According to ML-r2SCAN with hybrid band edges, the amorphous Ga0.6Ti0.4O1.7/Si heterojunction (remark: a learned potential made the glass; this method failed a lab check) has a conduction band offset (Ga0.6Ti0.4O1.7 minus Si) of 0.37 eV.
At the ML-r2SCAN+rVV10 level, Rh2WO7 (rhodium tungsten oxide) (Pc) shows a formation enthalpy of -1.44 eV atom⁻¹.
At the ML-r2SCAN level, W0.52Hf0.41Ca0.07O2.45 glass (remark: a learned potential made the glass) shows an ε_s of 12.1.
According to ML-r2SCAN with HSE06 band edges, Si on Al's site in Ag2Al2Se3S (C2) (remark: further charges may be stable) has an acceptor ionization energy (0/-) of 2.30 eV.